{"formula": "orthorhombic SnInAlF₆", "sg": "Imma", "xc": "ML-r²SCAN shifted to the HSE06 gap", "α_direct at λ = 589 nm [per μm]": 0.0}
{"formula": "trigonal HfP₂O₆F₂", "sg": "P3̄", "xc": "ML-r²SCAN+rVV10 shifted to the HSE06 gap", "α_direct at λ = 589 nm [per μm]": 0.0}
{"formula": "CaZnTaN3", "sg": "P21/m", "xc": "ML-r²SCAN shifted to the HSE06 gap", "α_direct at λ = 589 nm [per μm]": 0.1}
{"formula": "tetragonal La₂Ti₂O₅S₂", "sg": "I4/mmm", "xc": "ML-r²SCAN shifted to the HSE06 gap", "α_direct at λ = 589 nm [per μm]": 0.0}
{"formula": "Li6Ce2YSc3S12", "sg": "Cmcm", "xc": "ML-r²SCAN shifted to the HSE06 gap", "α_direct at λ = 589 nm [per μm]": 0.1}
{"formula": "RbBiTe2", "sg": "R-3m", "xc": "ML-r²SCAN shifted to the HSE06 gap", "α_direct at λ = 589 nm [per μm]": 7.8}
{"formula": "Sr3HfZr2O9", "sg": "I-42m", "xc": "ML-r²SCAN shifted to the HSE06 gap", "α_direct at λ = 589 nm [per μm]": 0.0}
{"formula": "monoclinic CaCrO(PO₄)", "sg": "C2/c", "xc": "ML-r²SCAN+U shifted to the HSE06 gap", "α_direct at λ = 589 nm [per μm]": 0.0}
{"formula": "orthorhombic Ba₃As₂S₈", "sg": "Cmmm", "xc": "ML-r²SCAN+rVV10 shifted to the HSE06 gap", "α_direct at λ = 589 nm [per μm]": 0.0}
{"formula": "monoclinic AuV₂BiO₈", "sg": "P2₁", "xc": "ML-r²SCAN shifted to the HSE06 gap", "α_direct at λ = 589 nm [per μm]": 0.0}
{"formula": "triclinic C₂₀H₂₂F₆Se₂Sb", "sg": "P1̄", "xc": "ML-r²SCAN+rVV10 shifted to the HSE06 gap", "α_direct at λ = 589 nm [per μm]": 0.3}
{"formula": "orthorhombic Ra₂Ga₂Se₅", "sg": "Pbca", "xc": "ML-r²SCAN+rVV10 shifted to the HSE06 gap", "α_direct at λ = 589 nm [per μm]": 0.0}
{"formula": "I2F", "sg": "C2", "xc": "ML-r²SCAN shifted to the HSE06 gap+SOC", "α_direct at λ = 589 nm [per μm]": 6.4}
{"formula": "triclinic C₇H₃PF₂", "sg": "P1̄", "xc": "ML-r²SCAN+rVV10 shifted to the HSE06 gap", "α_direct at λ = 589 nm [per μm]": 0.0}
{"formula": "triclinic Rb₄Li₂TeMoF₁₂", "sg": "P1̄", "xc": "ML-r²SCAN+U shifted to the HSE06 gap", "α_direct at λ = 589 nm [per μm]": 0.1}
{"formula": "Rb2In2PtO6", "sg": "C2/m", "xc": "ML-r²SCAN shifted to the HSE06 gap", "α_direct at λ = 589 nm [per μm]": 0.0}